Learned estimates of DFT results for possibly hypothetical materials (not simulated directly)

Compound & Space group & Functional & Remark & Result \\
\hline
amorphous Hf67B24Al6Ba3 oxide & - & ML-r²SCAN with HSE06's shift & a learned potential made the glass; this method failed a lab check & estimated Tauc gap 5.67 eV \\
orthorhombic Au$_2$La$_5$Pd & Pbam & ML-DFT-r2SCAN & - & heat of formation -0.65 eV/atom \\
triclinic Ga$_2$MnSe$_3$Te & P1 & ML-r²SCAN+rVV10 and PBEsol+U & - & total (electronic + ionic) dielectric constant 10.5 \\
monoclinic GaLaN$_2$ & C2/c & ML-DFT-HSE06 & - & total (electronic + ionic) dielectric constant 30.3 \\